## ITO glass (Sn:In = 66:34)
ML-r2SCAN results
remark: a learned potential made the glass
static relative permittivity: 15

## Y-Zn-In-O glass (cation ratio Y:Zn:In = 47:36:17)
ML-r2SCAN results
remark: a learned potential made the glass
static relative permittivity: 17

## amorphous Hf65Ni16H9O10 at 2.474 g/cm³
ML-r2SCAN results
remark: a learned potential made the glass
static relative permittivity: 17

## Bi₃₉.₉Sr₆O₃₀.₉N₂₃.₃ glass
ML-r2SCAN results
remark: a learned potential made the glass
static relative permittivity: 24

## La₃₅.₉Hf₇.₉O₂₉.₂N₂₇ glass
ML-r2SCAN results
remark: a learned potential made the glass
static relative permittivity: 27

## phosphorus-selenium-sulfur glass (25 at.% P, 72 at.% Se and 3 at.% S)
ML-r2SCAN results
remark: a learned potential made the glass
static relative permittivity: 10

## germanium-antimony-tellurium-sulfur glass (38 at.% Ge, 9 at.% Sb, 31 at.% Te and 22 at.% S)
ML-r2SCAN results
remark: a learned potential made the glass
static relative permittivity: 27

## gallium-antimony-selenium glass (31 at.% Ga, 18 at.% Sb and 51 at.% Se)
ML-r2SCAN results
remark: a learned potential made the glass
static relative permittivity: 17

## amorphous Co46Si32Ta22 oxide
ML-r2SCAN results
remark: a learned potential made the glass
static relative permittivity: 10

## amorphous As43Al42K15 oxide
ML-r2SCAN results
remark: a learned potential made the glass
static relative permittivity: 7.2

## gallium-tellurium-selenium glass (36 at.% Ga, 45 at.% Te and 19 at.% Se)
ML-r2SCAN results
remark: a learned potential made the glass
static relative permittivity: 16

## amorphous Ba86Al14 oxide
ML-r2SCAN results
remark: a learned potential made the glass
static relative permittivity: 17

## SiC₁.₂₂₂ glass (mass density 2.608 g cm⁻³)
ML-r2SCAN results
remark: a learned potential made the glass
static relative permittivity: 12

## Lu₄₀.₄Ti₃O₃₆.₂N₂₀.₄ glass
ML-r2SCAN results
remark: a learned potential made the glass
static relative permittivity: 18

## Ti-Y-O glass (cation ratio Ti:Y = 69:31)
ML-r2SCAN results
remark: a learned potential made the glass
static relative permittivity: 27

## Hf₁₈.₄Si₉.₈Al₉.₄O₄₆.₂N₁₆.₂ glass
ML-r2SCAN results
remark: a learned potential made the glass
static relative permittivity: 14

## amorphous Si64La36 oxynitride with 60% N
ML-r2SCAN results
remark: a learned potential made the glass
static relative permittivity: 15

## amorphous Sb17Nb18Se65
ML-r2SCAN results
remark: a learned potential made the glass
static relative permittivity: 21

## amorphous Al49Sc28Hf23 oxynitride with 46% N
ML-r2SCAN results
remark: a learned potential made the glass
static relative permittivity: 16

## amorphous Sr51Hf32La17 oxynitride with 24% N
ML-r2SCAN results
remark: a learned potential made the glass
static relative permittivity: 17

## gallium-germanium-selenium glass (11 at.% Ga, 56 at.% Ge and 33 at.% Se)
ML-r2SCAN results
remark: a learned potential made the glass
static relative permittivity: 20

## Zr-doped Ta₂O₅ glass (7 cation % Zr)
ML-r2SCAN results
remark: a learned potential made the glass
static relative permittivity: 20

## Si-Al-Y-O glass (cation ratio Si:Al:Y = 58:36:6)
ML-r2SCAN results
remark: a learned potential made the glass
static relative permittivity: 5.7

## amorphous As73Sr27 oxide
ML-r2SCAN results
remark: a learned potential made the glass
static relative permittivity: 10

## SiC₀.₈₁₈ glass (mass density 2.199 g cm⁻³)
ML-r2SCAN results
remark: a learned potential made the glass
static relative permittivity: 13

## In-Mg-Ga-O glass (cation ratio In:Mg:Ga = 64:30:6)
ML-r2SCAN results
remark: a learned potential made the glass
static relative permittivity: 14

## amorphous Ge13Sb34Te53
ML-r2SCAN results
remark: a learned potential made the glass
static relative permittivity: 41

## W/Hf-doped In₂O₃ glass (11 cation % W and 9 cation % Hf)
ML-r2SCAN results
remark: a learned potential made the glass
static relative permittivity: 18

## Ga-Ge-O glass (cation ratio Ga:Ge = 55:45)
ML-r2SCAN results
remark: a learned potential made the glass
static relative permittivity: 10

## Ta-La-Ti-O glass (cation ratio Ta:La:Ti = 50:26:24)
ML-r2SCAN results
remark: a learned potential made the glass
static relative permittivity: 22

## (Sn₀.₇₈Ge₀.₁₄Si₀.₀₈)O₂ glass
ML-r2SCAN results
remark: a learned potential made the glass
static relative permittivity: 13

## gallium-germanium-tellurium glass (35 at.% Ga, 11 at.% Ge and 54 at.% Te)
ML-r2SCAN results
remark: a learned potential made the glass
static relative permittivity: 17